Estimated by a model fitted to DFT

* hexagonal La2O3, Cl_O-Cu_La complex: ML-predicted HSE06 (remark: shallow levels aren't counted) depth of the +4/+3 level below the CBM 5.08 eV
* monoclinic HfO2 (P21/c), Ba substituting for Hf next to Mo at a Hf site: ML-estimated HSE06 binding energy of the pair in charge state -1 0.76 eV
* zinc-blende InP (F-43m), nearest-neighbour pair of the As-on-In substitution and B at a site normally held by In: surrogate HSE06 (remark: shallow levels aren't counted) +1/0 charge-state transition energy above the VBM 0.85 eV
* 4H-SiC, C atom at an interstitial site beside a Ti atom occupying a Si site: ML-HSE06 (remark: shallow levels aren't counted) -1/-2 thermodynamic level below the CBM 0.4 eV